Estimated by a model fitted to DFT

Within surrogate r2SCAN+rVV10, W(110) (Im-3m) grown on Na2HgO2(110) (I4/mmm) (remark: this method failed a lab check: work of separation) is found to have an ideal work of separation (W_sep) of 2.82 J m-2. the lithium niobate-type LiTaO3(11−20)–K(110) interface was studied in surrogate r2SCAN+rVV10 (remark: this method failed a lab check: a work of adhesion's change between two substrates), where its separation work equals 0.91 J m-2. the valentinite-type Sb2O3(100)–NiAl(110) interface was studied in surrogate r2SCAN+rVV10 (remark: this method failed a lab check: a work of adhesion's change between two substrates), where its separation work equals 0.39 J m-2. Within surrogate r2SCAN+rVV10, ZrN(100) (Fm-3m) grown on BaMg2Sb2(0001) (P-3m1) (remark: this method failed a lab check: work of separation) is found to have an ideal work of separation (W_sep) of 1.04 J m-2. Within surrogate r2SCAN+rVV10, YSi2(11-20) (P6/mmm) grown on NbN(10-10) (P-6m2) is found to have an ideal work of separation (W_sep) of 1.65 J m-2. V3S(110) (I-42m) grown on Ca(110) (Fm-3m) was studied in surrogate r2SCAN+rVV10, where its ideal work of separation (W_sep) equals 1.71 J m-2. HgIn(10-14) (R-3m) grown on MgCl2(0001) (P-3m1) was studied in surrogate r2SCAN+rVV10 (remark: this method failed a lab check: work of separation), where its ideal work of separation (W_sep) equals 0.22 J m-2. Ir2Si(100) (Pnma) grown on NbAs2(20-1) (C2/m) was studied in surrogate r2SCAN+rVV10, where its ideal work of separation (W_sep) equals 3.1 J m-2. HfH2(112) (I4/mmm) grown on RuO2(110) (P4_2/mnm) was studied in surrogate r2SCAN+rVV10, where its ideal work of separation (W_sep) equals 3.93 J m-2. Ba3As2O8(0001) (R-3m) grown on ScAl3N4(010) (Cm) [wurtzite (11-20)] was studied in surrogate r2SCAN+rVV10, where its ideal work of separation (W_sep) equals 0.97 J m-2. Within surrogate r2SCAN+rVV10, Pm-3m VRh3(110) on P6/mmm YB2(10-11) is found to have an ideal work of separation (W_sep) of 4.11 J m-2. Within surrogate r2SCAN+rVV10, CuZn(110) on LaInO3(001) (orthorhombic perovskite structure) (remark: this method failed a lab check: a work of adhesion's change between two substrates) is found to have a separation work of 1.38 J m-2.